Approximate values from a learned model for real and hypothetical materials:

Dy on Ag's site in Na2AgPS4 (I-4) was studied in ML-r2SCAN+rVV10 with HSE06 band edges (remark: further charges may be stable; 4f levels left out), where its transition level ε(+1/0) measured from the VBM equals 1.75 eV. A native Ag interstitial in AgInS₂ (I4̄2d) was studied in ML-r2SCAN with HSE06 band edges (remark: further charges may be stable), where its transition level ε(+1/0) measured from the VBM equals 1.44 eV. Within ML-hybrid DFT (HSE06), antisite Nb on the Rh sublattice in RhNbO₄ (P2/c) (remark: further charges may be stable) is found to have a transition level ε(+1/0) measured from the VBM of 2.15 eV. Within ML-hybrid DFT (HSE06), antisite In on the Ca sublattice in CaIn₂Se₄ (Cccm) (remark: further charges may be stable) is found to have a transition level ε(+1/0) measured from the VBM of 1.09 eV. Within ML-hybrid DFT (HSE06), antisite Si on the N sublattice in Ba₂AlSiN (P2₁/m) (remark: further charges may be stable) is found to have a transition level ε(+1/0) measured from the VBM of 0.27 eV. Within ML-hybrid DFT (HSE06), Cl incorporated on the O sublattice in C₁₇H₁₅N₇O (P1̄) (remark: further charges may be stable) is found to have a transition level ε(+1/0) measured from the VBM of 1.31 eV. Within ML-hybrid DFT (HSE06), a native Si interstitial in CaSiN₂ (Pna2₁) (remark: further charges may be stable) is found to have a transition level ε(+1/0) measured from the VBM of 2.79 eV. F incorporated on the O sublattice in PdGeO₄ (C2/m) was studied in ML-r2SCAN+rVV10 with HSE06 band edges (remark: further charges may be stable), where its transition level ε(+1/0) measured from the VBM equals 2.01 eV. Within ML-r2SCAN+rVV10 with HSE06 band edges, a native La interstitial in La₂ReO₄Cl₂ (Cmmm) (remark: further charges may be stable) is found to have a transition level ε(+1/0) measured from the VBM of 2.00 eV. Within ML-r2SCAN with HSE06 band edges, Li on Ti's site in Li2TiS3 (P-1) (remark: further charges may be stable) is found to have a transition level ε(+1/0) measured from the VBM of 0.35 eV. Cl on F's site in AlF3 (R-3c) was studied in ML-r2SCAN with HSE06 band edges (remark: further charges may be stable), where its transition level ε(+1/0) measured from the VBM equals 2.38 eV. Within ML-r2SCAN with HSE06 band edges, Cl incorporated on the O sublattice in Sb₂(SO₄)₃ (P2₁/c) (remark: further charges may be stable) is found to have a transition level ε(+1/0) measured from the VBM of 2.98 eV. Within ML-r2SCAN+rVV10 with HSE06 band edges, F incorporated on the Se sublattice in RbAgSe₄ (P2₁2₁2₁) (remark: further charges may be stable) is found to have a transition level ε(+1/0) measured from the VBM of 0.46 eV. Within ML-hybrid DFT (HSE06), antisite Si on the Mg sublattice in MgSiP₂ (I4̄2d) (remark: further charges may be stable) is found to have a transition level ε(+1/0) measured from the VBM of 1.65 eV. Within ML-r2SCAN with HSE06 band edges, Mn on V's site in Ba2VN3 (Cmce) (remark: further charges may be stable) is found to have a transition level ε(+1/0) measured from the VBM of 1.26 eV. Within ML-hybrid DFT (HSE06), interstitial Ti in RaTi4O9 (R-3) (remark: further charges may be stable) is found to have a transition level ε(+1/0) measured from the VBM of 4.06 eV.